{"compound": "Ag2HgSnSe3S", "space_group": "Cm", "method": "ML-r2SCAN + spin-orbit coupling", "valence spin splitting coefficient α [eV Å]": 0.6391}
{"compound": "tetragonal Zn4Ru3CoAu4", "space_group": "P-42m, no. 111", "method": "ML-r2SCAN", "interband ε2 (1.25 eV)": 39.7}